Values estimated by a neural network for known or invented materials (not first-principles results):

According to ML-RPBE, the (112) surface of intermetallic TiZnV5 in P4/mmm, tetragonal has a RPBE adsorption energy of C of 0.47 eV.
At the ML-RPBE level, the (21-31) surface of intermetallic Hf3Cr2Al3 in P63/mcm, hexagonal shows a RPBE adsorption energy of N of -2.40 eV.
According to ML-RPBE, the (111) surface of IrPt3 in Pm-3m has a RPBE adsorption energy of O of 0.96 eV.
According to ML-r2SCAN, the (10-2) surface of intermetallic FeCu6Zn3 in P21/m, monoclinic has a ΔE_N* (r2SCAN) of 0.25 eV.
According to an ML model of the study of adsorption in HSE06 (starting from r2SCAN's structures), the (100) surface of intermetallic TaRhNiGa in P4/nmm, tetragonal has a CO adsorption energy (HSE06) of -2.16 eV.
According to an ML model of the study of adsorption in HSE06+D4 (starting from r2SCAN+rVV10's structures), the (100) surface of Ba5Sb3 in C2/m has a S adsorption energy (HSE06+D4) of -2.99 eV.
At the ML-RPBE level, the (112) surface of Pd5Ga2B (palladium gallium boride) in I4/mmm, tetragonal shows a RPBE adsorption energy of O of -0.14 eV.
At the ML-r2SCAN level, the (0001) surface of AuPtTi2CN in P-3m1, trigonal shows a ΔE_F* (r2SCAN) of 0.84 eV.
According to ML-RPBE, the (100) surface of Mo3Rh in Pm-3n has a RPBE adsorption energy of H of -0.66 eV.
At the ML-r2SCAN level, the (11-20) surface of Ba3Mn2TiO9 (barium manganese titanium oxide) in R3m, rhombohedral shows a *H2O adsorption energy ΔE from r2SCAN of -1.13 eV.
According to ML-r2SCAN, the (010) surface of intermetallic Ir4AlSn3 in Cmmm, orthorhombic has a *H2O adsorption energy ΔE from r2SCAN of -0.37 eV.
According to ML-r2SCAN, the (010) surface of GdCoRhO4 (gadolinium cobalt rhodium oxide) in Pmmn, orthorhombic has a *H2O adsorption energy ΔE from r2SCAN of -1.23 eV.
At the ML-RPBE level, the (110) surface of RbRh3O6 in P41 shows a RPBE adsorption energy of O of 1.85 eV.
According to an ML model of the study of adsorption in HSE06 (starting from r2SCAN's structures), the (10-13) surface of Fe6Sn2C (iron tin carbide) in P-3m1, trigonal has a hydrogen adsorption energy calculated with the HSE06 hybrid functional of -0.77 eV.
According to ML-RPBE, the (102) surface of PrIrPt4Si2 (praseodymium iridium platinum silicide) in P4/mmm, tetragonal has a CH3 adsorption energy using the revised PBE functional of Hammer, Hansen and Nørskov of 0.49 eV.
At the ML-RPBE level, the (10-17) surface of Mg3SiO6 in R-3 shows a RPBE adsorption energy of H of -1.17 eV.